Crystal	Method	Remark	Φ_Bn [eV]
monolayer PdSe2 on Cu(111)	ML-r²SCAN+rVV10 with HSE06 band edges	this method failed a lab check	0.91
monolayer GeSe on Cd(10-10)	ML-r²SCAN+rVV10 with HSE06 band edges	this method failed a lab check	0.76
1L GeS supported on Bi(01-12)	ML-r²SCAN+rVV10 with HSE06 band edges	this method failed a lab check	1.10
monolayer PdSe2 on Pd(110)	ML-r²SCAN+rVV10 with HSE06 band edges	this method failed a lab check	1.05
1L arsenene supported on Pt(100)	ML-r²SCAN+rVV10 with HSE06 band edges	this method failed a lab check	0.92
1L ZrS2 supported on V(110)	ML-r²SCAN+rVV10 with HSE06 band edges	this method failed a lab check	0.66
1L MoSi2N4 supported on Ta2Se	ML-r²SCAN+rVV10 with HSE06 band edges	this method failed a lab check	0.29
1L WSSe (Se side down) supported on Pd(111)	ML-r²SCAN+rVV10 with HSE06 band edges	this method failed a lab check	1.27